tetragonal Ta4B (I-4m2) was studied in ML-r2SCAN, where its estimated electronic band gap equals 0.00 eV.
trigonal Mn2SnF6 (P-31m) was studied in ML-r2SCAN+U and HSE06, where its ε(0) equals 19.3.
The H interstitial in orthorhombic SiS (Cmcm) was studied in an ML model of the study of a defect (r2SCAN+rVV10, against HSE06's band edges) (remark: further charges may be stable), where its E_form (mid-gap Fermi level, growth conditions favoring the defect) equals 1.71 eV.
orthorhombic Mg4Si7O18 (Cccm) was studied in ML-r2SCAN, where its E_f equals -3.03 eV/atom.
tetragonal ReLiO4 (I4_1/a) was studied in ML-r2SCAN+U, where its bulk modulus B equals 37.0 GPa.
Al at infinite dilution in orthorhombic P (Cmce) was studied in ML-r2SCAN+rVV10, where its enthalpy of dissolution of the solute from its elemental form equals 0.40 eV.
S vacancy migration in cubic HfSbS (P2_13) (ion charge: -2, path: the easiest) was studied in ML-r2SCAN on a learned potential's paths, where its migration barrier equals 1.93 eV.
amorphous Si77Nb23 oxynitride with 25% N was studied in ML-r2SCAN with HSE06's shift (remark: a learned potential made the glass; this method failed a lab check), where its estimated E_Tauc equals 3.70 eV.
Within ML-r2SCAN, rhombohedral Y3Ge4In(01-18) surface (R-3m) is found to have a work function φ of 3.88 eV.
amorphous Sn49Zn32Ni19 oxide was studied in ML-r2SCAN with HSE06's shift (remark: a learned potential made the glass; this method failed a lab check), where its estimated E_Tauc equals 2.28 eV.
Within ML-r2SCAN+rVV10 with HSE06 band edges, the cubic ZnSe(100)/monoclinic HfO2(10-1) interface, coincidence cell 2 is found to have a valence band discontinuity ΔEv (positive if higher in the film) of 2.45 eV.
cubic Os2SiRu(221) surface (Fm-3m) was studied in ML-r2SCAN, where its work function φ equals 4.95 eV.